Properties predicted by machine learning (not calculations)

crystal, space group, case, theory, remark, result
Cd2SnSbP2, P3m1, -, ML-HSE06, -, estimated bandgap 0.0 eV
RhAg2Au2, P-1, -, ML-r2SCAN, -, estimated bandgap 0.0 eV
NpAl3, Pm-3m, (111) surface, ML-RPBE, -, *CO adsorption energy ΔE from RPBE -1.1 eV
KSi3As2P, Pbam, -, ML-r2SCAN+rVV10, without LO-TO splitting, highest-frequency Γ mode without LO–TO splitting 505 1/cm
KZnF3, Cmmm, -, ML-r2SCAN+rVV10, -, modulus of rigidity (G) 34 GPa
Mg10Zn15Ir2Pd3, Immm, -, "ML-r2SCAN, quasi-harmonic to first order", -, average linear CTE at room temperature (r2SCAN) 17 ppm/K
amorphous Si89Nb11 oxynitride with 44% N, -, -, ML-r2SCAN+rVV10, a learned potential made the glass, formation energy E_f -2.0 eV atom⁻¹
Ba2NaSr2Si2SeS5, Pm, -, ML-DD-r2SCANH with spin-orbit coupling, -, estimated bandgap 2.0 eV
"RuTa deposited on a-Al2O3, with 4.5 O/nm² at the interface", -, -, ML-r2SCAN, a learned potential made the glass; this method failed a lab check, effective work function 4.5 eV
CaPb3/Cd2SeTe(001) metal-semiconductor junction, -, -, ML-r2SCAN with HSE06 band edges, this method failed a lab check, ΦBn -0.4 eV
Ti4SiC3 MAX phase, -, -, ML-r2SCAN, -, bulk resistivity at room temperature 21 uOhm cm
AsMo2(P2O7)2, C2/c, at 300 K, ML-r2SCAN+U, -, lattice thermal conductivity κ_pure of isotopically pure material 2.0 W m-1 K-1
RbNaTl2In6Ga4Te23, I-4, -, ML-r2SCAN+rVV10, -, hole mass 1.4 m_0
Co(10-10)–1L PtS2 interface, -, -, ML-r2SCAN+rVV10, -, work of separation without relaxation 2.1 J/m²
Y2In/CdTe(001) metal-semiconductor junction, -, -, ML-r2SCAN with HSE06 band edges, this method failed a lab check, ΦBn 0.0 eV
lanthanum stannate (La2Sn2O7), C2/m, -, ML-r2SCAN, -, electron effective mass m* 0.5 m_0